Surrogate-model predictions

formula, functional, ideal work of separation [J m-2]
film of TmIn3 (110) on ScPt (110), estimated r2SCAN+rVV10, 2.3
P63/mmc CrSb(10-10) on P4/mmm MnIr(110), estimated r2SCAN+rVV10, 2.9